Estimates for ideal, clean interfaces

formula  theory  remark  work of separation [J/m²]
NdAlO₃(112̄0)/rhombohedral GeTe(112̄0) interface  surrogate r2SCAN+rVV10  -  0.6
P6/mmm ScB2(10-11) on Fm-3m PbTe(111)  surrogate r2SCAN+rVV10  this method failed a lab check: work of separation  1.4
Nb₂GaC(101̄0)/PtCoO₂(011̄2) interface  surrogate r2SCAN+rVV10  -  2.2
TiAl(101)/AuZn(110) interface  surrogate r2SCAN+rVV10  -  3
film of Hf(0001) on HfSi₂(101)  surrogate r2SCAN+rVV10  this method has passed no lab check, and failed one on pairs that react  3.8
P63/mmc Na3Sb(10-10) on P-3m1 Tm2O2S(0001)  surrogate r2SCAN+rVV10  -  0.6
SrAg₅(0001)/Ti₃AlC(111) interface  surrogate r2SCAN+rVV10  -  2.7
Pm-3n Nb3Te(111) on P-3m1 Tm2O2S(0001)  surrogate r2SCAN+rVV10  this method failed a lab check: work of separation  2.3
Mo₅Si₃(110)/FeCo(110) interface  surrogate r2SCAN+rVV10  -  4.4
V₂B₃(010)/LaLuO₃(100) interface  surrogate r2SCAN+rVV10  this method failed a lab check: work of separation  2
IrO₂(101)/B₆O(0001) interface  surrogate r2SCAN+rVV10  this method failed a lab check: work of separation  4.8
YPt₂(100)/Si(100) interface  surrogate r2SCAN+rVV10  this method failed a lab check: work of separation  3.3
SiO₂(101) (P4₁2₁2)/HfSe₂(0001) interface  surrogate r2SCAN+rVV10  -  1.1
Ta₂B(101)/SnO₂(100) interface  surrogate r2SCAN+rVV10  this method failed a lab check: work of separation  3.6
NbSe₃(001)/Au(100) interface  surrogate r2SCAN+rVV10  -  1
Im-3m W(110) on P21/m NbSe3(10-1)  surrogate r2SCAN+rVV10  -  2
YPd₃(100)/Fe(110) interface  surrogate r2SCAN+rVV10  -  3.3
P63/mmc PtSn(10-10) on P6/mmm ThNi2(10-10)  surrogate r2SCAN+rVV10  -  2.9
Pm-3m Pd3Sn(100) on I-42d CuInSe2(110)  surrogate r2SCAN+rVV10  this method failed a lab check: work of separation  1.8
ZnSe₂(100)/Bi₂OS₂(001) interface  surrogate r2SCAN+rVV10  -  0.3
Co₂FeSi(110)/LiGa(110) interface  surrogate r2SCAN+rVV10  -  2.7
Fm-3m Rh(100) on P-62m TaN(10-11)  surrogate r2SCAN+rVV10  -  4.4
Zr₃Te(100)/HgF₂(100) interface  surrogate r2SCAN+rVV10  this method failed a lab check: work of separation  4.9
film of Os(0001) on B-terminated MoB₂(0001)  surrogate r2SCAN+rVV10  this method has passed no lab check, and failed one on pairs that react  4.2
Hf(101̄0)/Na₂PtO₂(011) interface  surrogate r2SCAN+rVV10  this method failed a lab check: work of separation  2.2
TaSi₂(101̄0)/Mo₅Si₃(110) interface  surrogate r2SCAN+rVV10  -  4.2
hexagonal La(0001)/YH₂(111) interface  surrogate r2SCAN+rVV10  -  1.7
RbCl(100)/Ca₄P₂O(110) interface  surrogate r2SCAN+rVV10  -  0.4
Fm-3m HfB12(100) on Cmcm ZrSi(010)  surrogate r2SCAN+rVV10  -  3.5
C2/m SrBi2O4(100) on Fm-3m K2Pt(110)  surrogate r2SCAN+rVV10  -  0.4
Fm-3m TbAs(100) on C2/m TaSb2(20-1)  surrogate r2SCAN+rVV10  -  0.8
P-3m1 HfTe2(0001) on P-3m1 CaO2H2(0001)  surrogate r2SCAN+rVV10  this method failed a lab check: work of separation  0.2